Machine-learning estimates, not calculations

Within ML-HSE06, substitutional Zr on the Hf site immediately neighbouring the H interstitial in monoclinic HfO2 (remark: shallow levels aren't counted) is found to have a transition level above valence band (+1/-1) of 4 eV.
Within surrogate HSE06, substitutional Ca on the Hf sublattice next to Mg in place of one Zr atom in HfZrO4 (Pc) (an ordered alloy) (remark: shallow levels aren't counted) is found to have a transition level above valence band (+1/0) of 0.67 eV.
A nearest-neighbor pair of cadmium substituting for boron and a carbon atom occupying a nitrogen site in cubic BN was studied in ML-HSE06 (remark: shallow levels aren't counted), where its position of the +1/0 level above the VBM equals 0.69 eV.
Within ML-estimated HSE06, one Y atom in place of a host Si atom and an empty O lattice site on neighbouring sites in alpha-quartz SiO2 (remark: shallow levels aren't counted) is found to have a thermodynamic charge transition level (+1/-1) from the valence band of 4.46 eV.
As on the N sublattice adjacent to As on the N sublattice in wurtzite AlN (P63mc) was studied in estimated HSE06 (remark: shallow levels aren't counted), where its transition level above valence band (+1/0) equals 1.97 eV.